- Li₄ZnIn₇Ag₇(1 0 0) slab (C2/m): ML-r²SCAN surface energy γ 0.7 J/m2
- BaCa₂OsO₆(0 1 1) slab (P2₁/c): ML-r²SCAN surface energy γ 0.8 J/m2
- CoSc2 (R-3m), (01-12) surface: ML-r²SCAN surface energy γ 1.2 J/m2
- γ-sodium tetrahydroborate(2 1 0) slab: ML-r²SCAN surface energy γ 0.2 J/m2
- Zr₃RhO(0 4 1) slab (Cmcm): ML-r²SCAN+rVV10 surface energy γ 2.0 J/m2
- SrPd₄Au₈(1 1 0) slab (I4/mmm): ML-r²SCAN surface energy γ 1.1 J/m2
- Ba₄Ce₂BiNbO₁₂(101̄1) slab (R3̄): ML-r²SCAN surface energy γ 0.8 J/m2
- Li₂SnTe₃(0 0 1) slab (Cc): ML-r²SCAN surface energy γ 0.3 J/m2